Estimates, from a fitted model

compound | ML-estimated band-gap energy [eV]
RbCsSe: 3.07
In2Sn8Se3S8: 1.22
Hg4WN4Cl2: 2.30
N1.8C0.2: 5.30
Zn0.92Cd0.08Te: 2.21
Cs2As2PtSe6: 1.28
Ag0.05Li0.95F: 7.64
HgIn1.9Ga0.1Te4: 1.00
Ni0.5Ca0.5O: 2.73
Pr2Re4O11: 0.44
Ga0.68Hg0.1As0.9Te0.32: 1.00
InAsS: 1.23
Ba2Sb1.51As0.49S5: 1.81
GaSbF6: 5.19
SrNa2GeSe4: 2.72
Cu2Se7Cl4: 1.44
Sr5Y2Ta2CuO14: 2.71
Te0.85O0.15: 0.67
TbPO3: 5.48
HfS0.16Se1.84: 1.16
Tl2Cu2GeS4: 1.80
La0.95Ce0.05H2.9 (Fm-3m): 1.74
Zn4.89GaSn0.11O7: 3.09
SrSnN2: 1.83